Nb2Tl4O11 is characterized by an ML-estimated bandgap of 2.5 eV.
Ta6Cr6Co has an ML-estimated characteristic Debye temperature of 454 K at room temperature.
At room temperature, Gd4IO4F3 has an ML-estimated E_g of 4.86 electron volts.
Figure 3. Structure of LiAlGe3O8, whose ML-estimated thermal conductivity is 4.89 W m⁻¹ K⁻¹.
The ML-estimated work function of Cu0.3Mg0.7Te is generally given as 6.00 electronvolts.
In contrast, Zn0.2Ni0.8 has an ML-estimated work function of 4.78 eV.
The reference value for the ML-estimated formation enthalpy of Sr3GaO is -1.41 eV/atom.
Co2SnGe2O8 / ML-estimated volume per atom / 12.94 Å³
A: Cs1.8Rb0.2Cu3I8 has an ML-estimated fundamental band gap of 2.20 eV.
Actually the ML-estimated formation energy of LiIO2F2 is -1.56 eV/atom.
The ML-estimated enthalpy of formation of Hf2SiN4 is of order -1.7 eV/atom.
ML-estimated enthalpy of formation [CrSeF] = -1.7 eV atom⁻¹
Among its properties, As2Se5 has an ML-estimated energy gap of 2.14 eV.
The ML-estimated forbidden gap of AlAs0.77P0.23 lies near 2.25 electron volts.
The room-temperature ML-estimated band gap for As2SeO2 is approximately 2.89 electron volts.
For comparison, K0.35Sr0.998Ce0.001PO4.651 has an ML-estimated band-gap energy of 6.2 electron volts.